Machine-learning estimates, not calculations

alpha-quartz SiO2, Li–Ga defect pair (Li_Si–Ga_Si) | surrogate HSE06 hybrid DFT (remark: shallow levels aren't counted) | ε(0/-1) − E_v 2.32 eV
theta-Al2O3 (C2/m), As on O's site next to Y on Al's site | ML-predicted HSE06 hybrid DFT (remark: shallow levels aren't counted) | ε(+3/+2) − E_v 1.2 eV